Machine-learning estimates, not calculations

- P6/mmm YCo5(0001)/P-3m1 Ag2F(10-10) interface: ML-r2SCAN+rVV10 work of separation 2.6 J/m²
- Fm-3m LaTe(100) on Pm-3m AuZn(100): ML-r2SCAN+rVV10 work of separation 1.9 J/m²
- P63/mmc NiSb(10-10)/P63/mmc Ta2AlC(0001) interface: ML-r2SCAN+rVV10 work of separation 3.1 J/m²
- Fm-3m PaAs(100) on P4/mbm Mo3B2(201): ML-r2SCAN+rVV10 work of separation 3 J/m²
- C2/m Hf2Te(100) on P4/nmm Ba2OTe(001): ML-r2SCAN+rVV10 (remark: this method failed a lab check: work of separation) work of separation 0.6 J/m²
- P63/mmc MgMoN2(0001) on P42/mnm TiO2(110): ML-r2SCAN+rVV10 work of separation 2.2 J/m²
- I4/mcm Mo2B(101)/I-42d CaGeN2(001) interface: ML-r2SCAN+rVV10 (remark: this method failed a lab check: work of separation) work of separation 3 J/m²
- Fd-3m Bi2Ir2O7(110)/R32 Ni3S2(10-11) interface: ML-r2SCAN+rVV10 work of separation 1.6 J/m²
- P6/mmm BaAg5(0001) on I4/mmm ZrH2(101): ML-r2SCAN+rVV10 work of separation 1.8 J/m²
- Fm-3m ZrB12(100)/Fm-3m NaBr(100) interface: ML-r2SCAN+rVV10 (remark: this method failed a lab check: work of separation) work of separation 0.4 J/m²
- I4/mcm Ta2B(211)/Im-3m Na(110) interface: ML-r2SCAN+rVV10 work of separation 1.4 J/m²
- P6/mmm NbAu2(11-20)/Pnma GeS(100) interface: ML-r2SCAN+rVV10 (remark: this method failed a lab check: work of separation) work of separation 1.4 J/m²